Estimates for ideal, clean interfaces

Task: estimate the ML-predicted r2SCAN+rVV10 result for cubic ScRh3(100)/tetragonal copper indium sulfide (110) (remark: this method failed a lab check: work of separation).
Answer: work of separation 2.51 J/m²

Task: estimate the ML-predicted r2SCAN+rVV10 result for Cmcm SrSn(111) on Pnma YScO3(100) (remark: this method failed a lab check: work of separation).
Answer: work of separation 1.14 J/m²

Q: What does ML-predicted r2SCAN+rVV10 give for hexagonal aluminum diboride (0001)/hexagonal Zr5Si3(0001)?
A: The work of separation is 3.52 J/m².

Q: What does ML-predicted r2SCAN+rVV10 give for cubic TbHg(111)/hexagonal Ta3AlC2(0001)?
A: The work of separation is 3.23 J/m².

Task: estimate the ML-predicted r2SCAN+rVV10 result for tetragonal V3B2(100)/cubic TmMg(100).
Answer: work of separation 3.51 J/m²

Task: estimate the ML-predicted r2SCAN+rVV10 result for rhombohedral KErTe2(10-14)/trigonal SrZn2P2(10-11).
Answer: work of separation 0.5 J/m²

Task: estimate the ML-predicted r2SCAN+rVV10 result for P4/mmm FeNi(100) on P21/m TaSe3(001).
Answer: work of separation 2.12 J/m²

Task: estimate the ML-predicted r2SCAN+rVV10 result for cubic terbium arsenide (100)/cubic cobalt(II) oxide (100) (remark: this method failed a lab check: work of separation).
Answer: work of separation 1.13 J/m²